At the ML-r²SCAN+rVV10 level, Ba5CeSi2S4 (R-3m) shows a lowest plasmon energy of 10.1 eV.